a film of Co3Ti on ZrO2 was studied in ML-r²SCAN (remark: a learned potential made the glass; this method failed a lab check), where its effective work function equals 4.15 eV.
Within ML-r²SCAN, Pb3Zr on amorphous SiO2 (remark: a learned potential made the glass; this method failed a lab check) is found to have an effective work function of 4.02 eV.
Within ML-r²SCAN, a film of TiSi3 on ZrO2, with 7 interfacial O atoms per nm² (remark: a learned potential made the glass; this method failed a lab check) is found to have an effective work function of 3.95 eV.
Within ML-r²SCAN, a film of Hf3Ga on ZrO2, with 4.5 interfacial O atoms per nm² (remark: a learned potential made the glass; this method failed a lab check) is found to have an effective work function of 3.61 eV.
Within ML-r²SCAN, crystalline NbRu on amorphous HfO2 (remark: a learned potential made the glass; this method failed a lab check) is found to have an effective work function of 4.07 eV.
a film of crystalline TiZrN2 on Al2O3 was studied in ML-r²SCAN (remark: a learned potential made the glass; this method failed a lab check), where its effective work function equals 3.21 eV.
a film of AuLu on HfO2 was studied in ML-r²SCAN (remark: a learned potential made the glass; this method failed a lab check), where its effective work function equals 3.38 eV.
a film of Cu3Os on ZrO2, with 7 interfacial O atoms per nm² was studied in ML-r²SCAN (remark: a learned potential made the glass; this method failed a lab check), where its effective work function equals 5.15 eV.
Within ML-r²SCAN, crystalline Zr3Pb on amorphous HfO2 (remark: a learned potential made the glass; this method failed a lab check) is found to have an effective work function of 3.55 eV.
Within ML-r²SCAN, a film of Ir3Ba on Al2O3, with 4.5 interfacial O atoms per nm² (remark: a learned potential made the glass; this method failed a lab check) is found to have an effective work function of 3.81 eV.
a film of VZr on Al2O3 was studied in ML-r²SCAN (remark: a learned potential made the glass; this method failed a lab check), where its effective work function equals 3.63 eV.
Hf3W on amorphous ZrO2 was studied in ML-r²SCAN (remark: a learned potential made the glass; this method failed a lab check), where its effective work function equals 3.69 eV.
Within ML-r²SCAN, a film of AuV on SiO2 (remark: a learned potential made the glass; this method failed a lab check) is found to have an effective work function of 4.36 eV.
Within ML-r²SCAN, a film of PbLu on ZrO2 (remark: a learned potential made the glass; this method failed a lab check) is found to have an effective work function of 3.52 eV.
a film of crystalline CuTc on HfSiO4, with 2 interfacial O atoms per nm² was studied in ML-r²SCAN (remark: a learned potential made the glass; this method failed a lab check), where its effective work function equals 4.89 eV.
crystalline Ti3Hf on amorphous Al2O3 with 7 O/nm² between them was studied in ML-r²SCAN (remark: a learned potential made the glass; this method failed a lab check), where its effective work function equals 3.47 eV.
Within ML-r²SCAN, crystalline Hf3Ta on amorphous HfSiO4 (remark: a learned potential made the glass; this method failed a lab check) is found to have an effective work function of 3.95 eV.
a film of LaW on HfO2 was studied in ML-r²SCAN (remark: a learned potential made the glass; this method failed a lab check), where its effective work function equals 3.28 eV.
a film of largely disordered CrAl on HfO2 was studied in ML-r²SCAN (remark: a learned potential made the glass; this method failed a lab check), where its effective work function equals 3.60 eV.
Within ML-r²SCAN, crystalline Ir3Ag on amorphous HfO2 (remark: a learned potential made the glass; this method failed a lab check) is found to have an effective work function of 4.88 eV.
Within ML-r²SCAN, a film of TiRh on Al2O3 (remark: a learned potential made the glass; this method failed a lab check) is found to have an effective work function of 4.01 eV.
a film of Zn3Hf on ZrO2 was studied in ML-r²SCAN (remark: a learned potential made the glass; this method failed a lab check), where its effective work function equals 3.81 eV.
a film of Cd3Ti on HfO2 was studied in ML-r²SCAN (remark: a learned potential made the glass; this method failed a lab check), where its effective work function equals 3.60 eV.
a film of crystalline Zn3Ru on ZrO2 was studied in ML-r²SCAN (remark: a learned potential made the glass; this method failed a lab check), where its effective work function equals 4.03 eV.